Surrogate-model predictions

| Compound | Method | Remark | Work of separation [J/m²] |
|---|---|---|---|
| Fm-3m Ir(110) on P213 RhSi(110) | ML-predicted r2SCAN+rVV10 | - | 4.57 |
| F-43m BAs(111)B on I41/a BaAu2O4(101) | ML-predicted r2SCAN+rVV10 | - | 3.53 |
| orthorhombic calcium orthostannate (010) covered by rhombohedral Bi3Se4(0001) | ML-predicted r2SCAN+rVV10 | this method failed a lab check: work of separation | 0.61 |
| cubic MgAg(111) covered by rhombohedral molybdenum diboride (10-14) | ML-predicted r2SCAN+rVV10 | - | 2.25 |
| tetragonal SmSF(001) covered by hexagonal titanium(10-11) | ML-predicted r2SCAN+rVV10 | this method failed a lab check: work of separation | 2.79 |
| palladium(001) on FeB-structured titanium monosilicide (210) | ML-predicted r2SCAN+rVV10 | this method has passed no lab check, and failed one on pairs that react | 4.21 |
| Cmcm YGe(001) on Cmcm YGe3(010) | ML-predicted r2SCAN+rVV10 | - | 1.92 |
| perovskite potassium magnesium hydride (110) covered by tetragonal manganese dioxide (110) | ML-predicted r2SCAN+rVV10 | - | 1.53 |
| pyrite-type ruthenium ditelluride (100) covered by cubic SnF3(100) | ML-predicted r2SCAN+rVV10 | - | 0.54 |
| hexagonal ruthenium(10-11) covered by tetragonal chromium dioxide (110) | ML-predicted r2SCAN+rVV10 | - | 2.36 |
| rhombohedral Bi2Te2S(0001) covered by tetragonal CuBSe2(110) | ML-predicted r2SCAN+rVV10 | - | 0.27 |
| cubic lanthanum hafnate (110) covered by monoclinic Bi2In4S9(001) | ML-predicted r2SCAN+rVV10 | - | 0.89 |